Machine-learning estimates, not calculations

surrogate HSE06 predicts that Mo occupying one In site with Cu on the In sublattice as its nearest neighbour in bixbyite In2O3 has a binding energy (attraction positive) for Cu_In(0) + Mo_In(+3) → Cu_In–Mo_In(+3) of 0.48 eV.